# Values estimated by a neural network for real and hypothetical materials (not simulated directly)

formula	symmetry	theory	mh (∥ ab) [m0]
BaCa2S3	P-3m1	ML-r2SCAN+rVV10	0.98
Zn3InGaN4	P63cm	ML-DFT-r2SCAN	0.91